Ti7MoN8 (I4/m) by ML-r2SCAN meta-GGA -> imaginary dielectric function ε2 (interband only) at 0.75 eV 58
B₂MgPd₈Sr (P6/mmm) by ML-r2SCAN meta-GGA -> imaginary dielectric function ε2 (interband only) at 0.75 eV 39.1
BiGa₂Sb (I4̄2d) by ML-r2SCAN+rVV10 -> imaginary dielectric function ε2 (interband only) at 0.75 eV 4.80
Gd₃Ni₄Zr (R3̄m) by ML-r2SCAN meta-GGA -> imaginary dielectric function ε2 (interband only) at 0.75 eV 40.2
Ac₂AlGa₃Zn₄ (P6₃/m) by ML-r2SCAN meta-GGA -> imaginary dielectric function ε2 (interband only) at 0.75 eV 35.6
AlIr₅O₈ (F4̄3m) by ML-r2SCAN meta-GGA -> imaginary dielectric function ε2 (interband only) at 0.75 eV 18.7
B₂IrNb₆P₄Rh₂ (Pmma) by ML-r2SCAN meta-GGA -> imaginary dielectric function ε2 (interband only) at 0.75 eV 50.5
GaIr₄Nb₃ (P4/mmm) by ML-r2SCAN meta-GGA -> imaginary dielectric function ε2 (interband only) at 0.75 eV 26.2
Lu₆O (P3̄1c) by ML-r2SCAN meta-GGA -> imaginary dielectric function ε2 (interband only) at 0.75 eV 33.0
Co₂CuPt₉ (Fmm2) by ML-r2SCAN meta-GGA -> imaginary dielectric function ε2 (interband only) at 0.75 eV 86
Ga₃GeIr₃Zn₂ (R32) by ML-r2SCAN meta-GGA -> imaginary dielectric function ε2 (interband only) at 0.75 eV 30.1
Cu₄Se₄Zn (I4/mmm) by ML-r2SCAN meta-GGA -> imaginary dielectric function ε2 (interband only) at 0.75 eV 17.5